{"compound": "Ba2Pd3Si5", "space_group": "Ibam", "method": "ML-r2SCAN meta-GGA", "interband imaginary permittivity ε″ at 5 eV": 7.39}
{"compound": "Mg5Cu6P", "space_group": "Immm", "method": "ML-r2SCAN meta-GGA", "interband imaginary permittivity ε″ at 5 eV": 4.37}
{"compound": "Sc4RhNi2Ag", "space_group": "R-3m", "method": "ML-r2SCAN meta-GGA", "interband imaginary permittivity ε″ at 5 eV": 9.9}
{"compound": "SrCaAu2Ga2", "space_group": "P-3m1", "method": "ML-r2SCAN meta-GGA", "interband imaginary permittivity ε″ at 5 eV": 5.83}